crystal  symmetry  theory  R_min at the reflectivity dip [%]
La6CuZn5  Immm, orthorhombic  ML-r²SCAN  58.1
ZnPdZr  P-62m, hexagonal  ML-r²SCAN  49.7